Surrogate-model predictions

Formula	Theory	Remark	Work of separation [J/m2]
NbC(100)/TiGa3(001) interface	estimated r2SCAN+rVV10	-	2.36
I-4 Ti3Ge(110) on I41/amd ZrSiO4(110)	estimated r2SCAN+rVV10	this method failed a lab check: work of separation	1.42
R-3m GeSb2Te4(0001) on Pmn21 Cu3AsS4(010)	estimated r2SCAN+rVV10	-	0.32
HoHg(110)/Li(110) interface	estimated r2SCAN+rVV10	-	1.49
VNi3(112)/NbAs(001) interface	estimated r2SCAN+rVV10	-	4.69
film of Ba(110) on HfSi2(101)	estimated r2SCAN+rVV10	this method has passed no lab check, and failed one on pairs that react	1.79
I4/mmm Mn2Au(110) on P63mc CdS(0001)B	estimated r2SCAN+rVV10	this method failed a lab check: work of separation	1.54
ScAl3(100)/Co2FeAl(110) interface	estimated r2SCAN+rVV10	-	3.57
Cu3Sn(001)/CdBr2(0001) [4H polytype] interface	estimated r2SCAN+rVV10	this method failed a lab check: work of separation	0.25
Pd3Sn(100)/YGe(001) interface	estimated r2SCAN+rVV10	-	3.13
Cr3C2(101)/Sr2ZnN2(110) interface	estimated r2SCAN+rVV10	this method failed a lab check: work of separation	1.81
MgAu(111)/Ta2N(0001) interface	estimated r2SCAN+rVV10	-	3.12
K3OI(110)/YNiBi(110) interface	estimated r2SCAN+rVV10	-	0.27
Si2N2O(010)/Li2CN2(101) interface	estimated r2SCAN+rVV10	-	1.66
KPrO2(10-14)/Cu2GeSe3(010) interface	estimated r2SCAN+rVV10	-	0.85
Ag3Sn(001)/RuSb2(010) interface	estimated r2SCAN+rVV10	this method failed a lab check: work of separation	1.39
film of Zr(0001) on Li2CO3(001)	estimated r2SCAN+rVV10	this method failed a lab check: a work of adhesion's change between two substrates	0.62
ZrSi2(001)/Th(100) interface	estimated r2SCAN+rVV10	-	2.66
B13C2(01-15)/ilmenite-type CaSnO3(01-12) interface	estimated r2SCAN+rVV10	this method failed a lab check: work of separation	2.49
SrTl(110)/CdGeAs2(110) interface	estimated r2SCAN+rVV10	this method failed a lab check: work of separation	1.4
film of Fe(110) on C49-structured TiSi2(001)	estimated r2SCAN+rVV10	this method has passed no lab check, and failed one on pairs that react	3.96
CuAl2(211)/InGaAs2(100) [zincblende (110)] interface	estimated r2SCAN+rVV10	this method failed a lab check: work of separation	1.22
Fm-3m DyH2(110) on P21/m TaSe3(10-2)	estimated r2SCAN+rVV10	-	1.5
ErMg(100)/Ho(0001) interface	estimated r2SCAN+rVV10	-	2.4
Pm-3m NdHg(111) on C2/c Y2MoO6(110)	estimated r2SCAN+rVV10	this method failed a lab check: work of separation	1.88
PtF4(110)/CaF2(111) interface	estimated r2SCAN+rVV10	-	0.78
film of Ga(010) on TaN-terminated ε-TaN-structured TaN(0001)	estimated r2SCAN+rVV10	this method has passed no lab check, and failed one on pairs that react	1.58
K2SiF6(110)/Mg2Ge(110) interface	estimated r2SCAN+rVV10	-	0.35
Pm-3m HoHg(100) on Fd-3m ZnCr2O4(100)	estimated r2SCAN+rVV10	this method failed a lab check: work of separation	3.89
Sr(0001)/KLaTe2(0001) interface	estimated r2SCAN+rVV10	this method failed a lab check: work of separation	0.44
NiTe2(0001)/TaSe3(001) interface	estimated r2SCAN+rVV10	-	0.38
film of Tl(0001) on corundum-structured Al2O3(0001)	estimated r2SCAN+rVV10	this method failed a lab check: a work of adhesion's change between two substrates	0.64